Machine-learning estimates, not calculations

At the estimated HSE06 level, Ru on Si's site next to Sc on C's site in 3C-SiC (F-43m) (remark: shallow levels aren't counted) shows a +1/0 level relative to the VBM of 1.76 eV.

At the ML-HSE06 level, the Mo_Hf-Ta_Hf pair in m-HfO2 (remark: shallow levels aren't counted) shows a thermodynamic -2/-3 level above the valence band of 5.66 eV.

According to ML-predicted r2SCAN, the -1 state of substitutional Cu on the Ca sublattice diffusing with a Ca vacancy in CaF2 (Fm-3m) (fluorite-type) has an activation energy for migration of 1.96 eV.

At the ML-estimated r2SCAN level, Ta on interstitial sites, q = +2 in rutile SnO2 shows a migration barrier of 1.46 eV.

At the surrogate HSE06 level, a pair made of aluminum on a lattice site and vanadium in an interstitial position in Si (remark: shallow levels aren't counted) shows a transition level above valence band (+2/+1) of 0.02 eV.

According to surrogate HSE06, a nearest-neighbor pair of Sn substituting for Ge and a Mg_Si substitution in SiGe, ordered as zinc blende (the real alloy is random) has a binding energy (positive if they attract) (Fermi level at mid-gap) of -0.02 eV.

At the surrogate r2SCAN level, interstitial vanadium diffusion in zinc-blende gallium arsenide (F-43m, cubic) (neutral) shows a migration barrier of 1.15 eV.

At the ML-estimated r2SCAN level, the Mg_C–V_C complex in TiC (rock-salt) shows a rate-limiting migration barrier of 4.6 eV.

At the estimated HSE06 level, the Re_Ga-Ga_i complex in wurtzite GaN shows a binding energy (positive if they attract) (Re_Ga(+1) + Ga_i(+1) → Re_Ga–Ga_i(+2)) of 1.78 eV.

According to surrogate HSE06, the Ge_Al-W_Al pair in alpha-Al2O3 has a binding energy when E_F lies at mid-gap of -0.35 eV.

At the estimated HSE06 level, interstitial H next to interstitial Mn in zinc-blende CdTe (remark: shallow levels aren't counted) shows an energy of the +1/0 transition above the valence band top of 0.9 eV.

According to ML-predicted HSE06, La on Sr's site next to P on Sr's site in tetragonal SrTiO3 (remark: shallow levels aren't counted) has a +4/+2 thermodynamic level below the CBM of 1.5 eV.

At the ML-r2SCAN level, vacancy-mediated Nb_Ga (V_Ga partner) [-1] in Ga2O3 (β-phase) shows a migration energy of 2.59 eV.

According to ML-estimated HSE06, Br_i carrying total charge +1 in GaSb (F-43m) (zinc-blende) has a migration barrier of 1.14 eV.

At the ML-HSE06 level, C on O's site next to Na on Zr's site in HfZrO4 (Pc) (an ordered alloy) (remark: shallow levels aren't counted) shows a +5/+3 charge-state transition energy above the VBM of 1.08 eV.

At the ML-predicted HSE06 level, Cu at an interstitial site with an interstitial H atom as its nearest neighbour in diamond shows a binding energy (positive if they attract) (Cu_i(+1) + H_i(+1) → Cu_i–H_i(+2)) of -0.75 eV.

At the ML-predicted HSE06 level, C at a site normally held by O and a single Ga atom replacing Zn on neighbouring sites in wurtzite ZnO (P63mc) shows a stabilization energy of the pair in C_O(+2) + Ga_Zn(+1) → C_O–Ga_Zn(+3) of -0.95 eV.

At the ML-predicted HSE06 level, a defect pair of a vacancy and substitutional vanadium in diamond-cubic germanium (Fd-3m) shows an Eb (vanadium_Ge^{+} + V_Ge^{2-} -> (vanadium_Ge-V_Ge)^{-}, positive = bound) of 1.54 eV.

At the ML-HSE06 level, interstitial Co as a nearest neighbour of Zr occupying one La site in hexagonal La2O3 shows an energy released by the reaction Zr_La(+1) + Co_i(+2) → Zr_La–Co_i(+3) of 0.19 eV.

At the surrogate HSE06 level, one Y atom in place of a host Zr atom immediately neighbouring Mo on the Si sublattice in zircon, ZrSiO4 shows a binding energy (positive if they attract) (Mo_Si(0) + Y_Zr(-1) → Mo_Si–Y_Zr(-1)) of 0.17 eV.

According to surrogate HSE06, an extra F atom between lattice sites in the first coordination shell of an extra K atom between lattice sites in MgO (Fm-3m) (remark: shallow levels aren't counted) has a +1/0 ionization level above the VBM of 0.81 eV.

At the ML-r2SCAN level, the +2 state of Fe on interstitial sites in orthorhombic YF3 shows a migration energy of 1.52 eV.

At the ML-predicted HSE06 level, the first-neighbour pair formed by Ga substituting for Y and Na on the Y sublattice in cubic Y2O3 shows a neutral complex dissociation energy of 0.99 eV.

At the ML-HSE06 level, La on In's site next to W on In's site in crystalline InGaZnO4, with Ga and Zn ordered in rows shows a neutral-state association energy of 0.15 eV.